Estimates for ideal, clean interfaces

Calculations on cubic Ni₃Si(111) on a cubic NiMnSb(111) substrate with estimated r²SCAN+rVV10 yield a work of separation of 3.56 J/m². Calculations on rhombohedral B₆As(0001) on a tetragonal MgGeAs₂(100) substrate with estimated r²SCAN+rVV10 yield a work of separation of 2.25 J/m². With estimated r²SCAN+rVV10, we obtain for hexagonal Ti(101̄1) on an orthorhombic ZrGe(010) substrate a work of separation of 3.61 J/m². With estimated r²SCAN+rVV10, we obtain for P63/mmc V2AlC(10-10) on Fd-3m LaNi2(110) a work of separation of 2.62 J/m². With estimated r²SCAN+rVV10, we obtain for orthorhombic Zr₂Se(100) on an orthorhombic YAlO₃(100) substrate (remark: this method failed a lab check: work of separation) a work of separation of 1.29 J/m². Calculations on orthorhombic PtSi(100) on a trigonal ThCu₂P₂(101̄1) substrate with estimated r²SCAN+rVV10 (remark: this method failed a lab check: work of separation) yield a work of separation of 1.92 J/m². Calculations on hexagonal VB₂(101̄1) on a tetragonal NbIr(110) substrate with estimated r²SCAN+rVV10 yield a work of separation of 4.71 J/m². Calculations on cubic Pd₁₃Te₃(100) on a cubic NbO(100) substrate with estimated r²SCAN+rVV10 yield a work of separation of 3.64 J/m². With estimated r²SCAN+rVV10, we obtain for tetragonal MoO₂(100) on a cubic NdCd(100) substrate a work of separation of 3.42 J/m². Calculations on P4/mmm FePt(001) on P21/c Co2Al9(011) with estimated r²SCAN+rVV10 yield a work of separation of 4.44 J/m². Calculations on the antifluorite-type Li₂O(110)–Mo(110) interface with estimated r²SCAN+rVV10 (remark: this method failed a lab check: a work of adhesion's change between two substrates) yield a work of separation of 1.57 J/m². With estimated r²SCAN+rVV10, we obtain for cubic Pd₃Sn(100) on a monoclinic HfTe₃(001) substrate a work of separation of 1.77 J/m². Calculations on orthorhombic Cu₃Sn(100) on a hexagonal NbSe₂(0001) substrate with estimated r²SCAN+rVV10 yield a work of separation of 0.93 J/m². Calculations on the β-NaFeO2-type LiGaO₂(100)–RuAl(110) interface with estimated r²SCAN+rVV10 (remark: this method failed a lab check: a work of adhesion's change between two substrates) yield a work of separation of 1.91 J/m². Calculations on TiSi₂(010) (Fddd) on an orthorhombic Cu₃Al(001) substrate with estimated r²SCAN+rVV10 yield a work of separation of 2.69 J/m². With estimated r²SCAN+rVV10, we obtain for cubic Bi₂Ru₂O₇(111) on a trigonal CaZn₂P₂(0001) substrate (remark: this method failed a lab check: work of separation) a work of separation of 1.38 J/m². With estimated r²SCAN+rVV10, we obtain for orthorhombic ZrO₂(100) on an orthorhombic CsCuO(100) substrate a work of separation of 1.13 J/m². Calculations on hexagonal Sr(0001) on a tetragonal BiOF(001) substrate with estimated r²SCAN+rVV10 (remark: this method failed a lab check: work of separation) yield a work of separation of 0.95 J/m². Calculations on cubic Cr(111) on a monoclinic Bi₂Se₃O₁₀(100) substrate with estimated r²SCAN+rVV10 (remark: this method failed a lab check: work of separation) yield a work of separation of 4.25 J/m². Calculations on rhombohedral MgAl₂Se₄(0001) on a tetragonal Sr₃Ti₂O₇(001) substrate with estimated r²SCAN+rVV10 yield a work of separation of 0.28 J/m². Calculations on cubic InTe(100) on a cubic HoTl(100) substrate with estimated r²SCAN+rVV10 yield a work of separation of 2.07 J/m². With estimated r²SCAN+rVV10, we obtain for hexagonal NbAu₂(101̄1) on a hexagonal Mg(0001) substrate a work of separation of 2.63 J/m². With estimated r²SCAN+rVV10, we obtain for Ca(111) on BeAl2O4(100) (olivine structure) (remark: this method failed a lab check: a work of adhesion's change between two substrates) a work of separation of 1.99 J/m². Calculations on cubic ScAl₃(111) on a rhombohedral Sb₂Te₃(0001) substrate with estimated r²SCAN+rVV10 (remark: this method failed a lab check: work of separation) yield a work of separation of 0.78 J/m².